{"compound": "Mg6Ge2Si", "space_group": "Immm, No. 71", "method": "ML-r²SCAN", "total infrared intensity [km/mol]": 4168}
{"compound": "CrBaTeO6", "space_group": "C2, No. 5", "method": "ML-r2SCAN+U and HSE06", "total infrared intensity [km/mol]": 6695}
{"compound": "GaIn2N3", "space_group": "I-4m2, No. 119", "method": "ML-r2SCAN+rVV10 and r2SCAN", "total infrared intensity [km/mol]": 6157}
{"compound": "RaCa4Se5", "space_group": "I4, No. 79", "method": "ML-r2SCAN+rVV10 and r2SCAN", "total infrared intensity [km/mol]": 2860}
{"compound": "Pd5Na10Br12Cl8", "space_group": "P21, No. 4", "method": "ML-r2SCAN+rVV10 and r2SCAN", "total infrared intensity [km/mol]": 1938}
{"compound": "KCrSb2Se7", "space_group": "Cc", "method": "ML-r2SCAN and HSE06", "total infrared intensity [km/mol]": 2255}
{"compound": "RhNa3O2", "space_group": "R-3m, No. 166", "method": "ML-r²SCAN", "total infrared intensity [km/mol]": 2101}
{"compound": "Fr3MnCO7P", "space_group": "P-1, No. 2", "method": "ML-r2SCAN+U and HSE06", "total infrared intensity [km/mol]": 6709}
{"compound": "MgBa3Te4", "space_group": "Cmmm, No. 65", "method": "ML-r2SCAN+rVV10 and r2SCAN", "total infrared intensity [km/mol]": 1608}
{"compound": "BaZnPF", "space_group": "P4/nmm", "method": "ML-r²SCAN", "total infrared intensity [km/mol]": 1755}
{"compound": "Li4BeN6H12", "space_group": "C2221, No. 20", "method": "ML-r²SCAN", "total infrared intensity [km/mol]": 6093}
{"compound": "TiO4Se", "space_group": "C2/c, No. 15", "method": "ML-r²SCAN", "total infrared intensity [km/mol]": 9342}
{"compound": "MnSr2Si2O7 melilite", "method": "ML-PBEsol+U", "total infrared intensity [km/mol]": 7048}
{"compound": "Ga2CaBa2P4", "space_group": "C2/m, No. 12", "method": "ML-r2SCAN+rVV10 and r2SCAN", "total infrared intensity [km/mol]": 4797}
{"compound": "CoZn4S5", "space_group": "I-4, No. 82", "method": "ML-r²SCAN", "total infrared intensity [km/mol]": 2483}
{"compound": "Lu2O4", "space_group": "C2/m, No. 12", "method": "ML-r²SCAN", "total infrared intensity [km/mol]": 2119}